# Neural-network predictions for materials that may not exist (not calculations)

Rh(100) [Fm-3m]/AgCoO2(0001) [P6_3/mmc]
functional: ML-r2SCAN+rVV10 with HSE06 band edges
remark: this method failed a lab check
electron injection barrier: 1.63 eV